Surrogate-model predictions for real and hypothetical materials (not simulated directly):

Compound  Method  Remark  Work of separation [J/m²]
monoclinic MgGeO3(110) on cubic GaAs(111)A, lattice match 3  ML-r2SCAN+rVV10  this method failed a lab check  0.8
orthorhombic Co2Si(101) on cubic Si(110), lattice match 3  ML-r2SCAN+rVV10  this method failed a lab check  4.1
tetragonal TaO2(100) on orthorhombic PtGeSe(010)  ML-r2SCAN+rVV10  this method failed a lab check  0.8
I41md TaP(103) on C2/c SrSiO3(11-1)  ML-r2SCAN+rVV10  this method failed a lab check  0.8
Fm-3m Ag(100) on P63/mmc La(0001)  ML-r2SCAN+rVV10  this method failed a lab check  2.2
orthorhombic RbO(011) on orthorhombic Sb2S3(100)  ML-r2SCAN+rVV10  this method failed a lab check  0.3
monoclinic BiVO4(010) on orthorhombic Ag3PSe4(110)  ML-r2SCAN+rVV10  this method failed a lab check  0.4
I-42d CuGaS2(101) on I41/a BaWO4(001)  ML-r2SCAN+rVV10  this method failed a lab check  0.6
hexagonal Ti2AlC(0001) on cubic Li2Te(110)  ML-r2SCAN+rVV10  this method failed a lab check  1.5
chalcopyrite CuBS2(101) on rhombohedral MgCN2(01-12)  ML-r2SCAN+rVV10  this method failed a lab check  0.6
tetragonal NbP(101) on ferroelectric orthorhombic ZrO2(100)  ML-r2SCAN+rVV10  this method failed a lab check  1.7
hexagonal Mg(0001) on fluorite-type PtIn2(110)  ML-r2SCAN+rVV10  this method failed a lab check  1.7
tetragonal BiOBr(001) on tetragonal Ba4Sb2O(001)  ML-r2SCAN+rVV10  this method failed a lab check  0.4
tetragonal ZrH2(112) on rhombohedral KBrO3(11-20), lattice match 2  ML-r2SCAN+rVV10  this method failed a lab check  3.2
orthorhombic FeP2(010) on hexagonal Ta2AlC(0001), lattice match 2  ML-r2SCAN+rVV10  this method failed a lab check  4.3
fcc Ag(111) on cubic ZnSe(110)  ML-r2SCAN+rVV10  this method failed a lab check  0.8
P3121 BiPO4(10-10) on I-42d CuAlS2(101), fit 2  ML-r2SCAN+rVV10  this method failed a lab check  0.9
Fm-3m Ba2MgWO6(110) on Fd-3m Si(110), fit 2  ML-r2SCAN+rVV10  this method failed a lab check  1.5
Pm-3m NdCd(111) on Fd-3m Si(110), fit 4  ML-r2SCAN+rVV10  this method failed a lab check  2.5
I-42m Cu2ZnSiTe4(001) on Pn-3m SiC2N4(100)  ML-r2SCAN+rVV10  this method failed a lab check  0.5
P-4m2 InGaSb2(100) [zincblende (110)] on F-43m ScPdSb(110)  ML-r2SCAN+rVV10  this method failed a lab check  1.8
trigonal Ta2C(0001) on kagome CoSn(0001)  ML-r2SCAN+rVV10  this method failed a lab check  5.1
β-Ta2N(0001) on orthorhombic Ag2SO4(011)  ML-r2SCAN+rVV10  this method failed a lab check  2.8
monoclinic SrAl4O7(001) on cubic TaC(100)  ML-r2SCAN+rVV10  this method failed a lab check  1.6